Crystal & Space group & Theory & Electron-phonon resistivity at 300 K [uOhm cm] \\
\hline
CoIn$_{13}$Mg$_3$Tm$_2$ & Cmmm & ML-r²SCAN & 21.9 \\
PtN & R-3 & ML-r²SCAN & 21.6 \\
Zr4U4N9 & P4/mmm & ML-r²SCAN & 48 \\
ScHf2TiN4 & Cmmm & ML-r²SCAN & 18.6 \\
ScCuO & R3 & ML-r²SCAN & 60 \\
Sr$_6$Ge & Cmmm & ML-r²SCAN & 52 \\
Al$_{12}$Ru & Im$\bar{3}$ & ML-PBEsol+SOC & 20.9 \\
La$_2$RhPd & C222$_1$ & ML-r²SCAN & 35.3 \\
Ga$_3$Ir$_2$Sr & Cmcm & ML-r²SCAN & 38.0 \\
HfAgSn & I4/mmm & ML-r²SCAN & 16.1 \\
Sc3CoNi2Sn9 & P-3m1 & ML-r²SCAN & 36.6 \\
Ti$_4$AlN$_3$ MAX phase & - & ML-r²SCAN & 48 \\